| formula | space group | case | method | result |
|---|---|---|---|---|
| Pd₁₆NiCoFe₄ | Imm2 | - | ML-r2SCAN meta-GGA | ħω_p 4.71 eV |
| GeSb4S7 | P-3m1 | Ge migration by the vacancy mechanism, charge: 2, path: the easiest | ML-r2SCAN+rVV10 on a learned potential's paths | migration energy 1.29 eV |